- Ra2US6 (P42/nmc): ML-r²SCAN+rVV10 average electron effective mass 6.9 mₑ
- Ag2MgTeSe3S (#8), silver-site vacancy (VAg): ML-HSE06 (remark: further charges may be stable) acceptor ionization energy (0/-1) 0.05 eV
- In0.6875Ga0.3125As/In0.5Ga0.5As0.5Sb0.5 on GaSb(001): ML-HSE06 with spin–orbit coupling (remark: this method failed a lab check) ΔEc (In0.5Ga0.5As0.5Sb0.5 relative to In0.6875Ga0.3125As) 0.37 eV
- Sb (#229), isolated B solute atom: ML-r²SCAN ΔH_sol (elemental solute reference) 1.95 eV
- Ni3Ca5Mn4Fe4O24 (#8): ML-HSE06 estimated E_gap 0.00 eV
- Ca-Eu-In-Cu compound CaEuIn2Cu11 (#166): ML-r²SCAN bare plasma frequency ωpl 3.91 eV
- film of WC-type ZrTe(10-11) on cubic Y2O3(110): ML-r²SCAN+rVV10 with HSE06 band edges (remark: this method failed a lab check) n-SBH 1.00 eV
- iron bismuth iodide (FeBiI5) (#2), (1-13) facet, from the bulk band edges: ML-r²SCAN+U ionization potential 6.20 eV
- amorphous GaGeTeSe (atomic ratio Ga:Ge:Te:Se = 18:30:13:39): an ML model of a learned potential mass density (ρ) 4.85 g/cc
- La4In2Ni7Sn2S7 (#147): ML-r²SCAN formation enthalpy -1.12 eV atom⁻¹
- lithium barium vanadium fluoride (LiBaVF6) (#5): ML-r²SCAN+U+rVV10 formation enthalpy -3.55 eV atom⁻¹
- Al-Ni-Hf compound AlNi2Hf (#225), (110) facet: ML-r²SCAN γ_surf 1.88 J m-2
- Fddd TiGe2(010) on Aem2 Ta3S2(010): ML-r²SCAN+rVV10 (remark: this method failed a lab check) W_sep 0.60 J m-2
- RbCa(SiO3)F (#189): ML-HSE06 ε_inf 2.46
- magnesium cadmium tin antimonide (MgCdSn2Sb4) (#122): ML-r²SCAN εs 16.5
- GeMn2Se3 (#9), substitutional aluminum impurity at the manganese site (AlMn), in the growth that favours it most: ML-r²SCAN with HSE06 band edges (remark: further charges may be stable) midgap formation energy 0.63 eV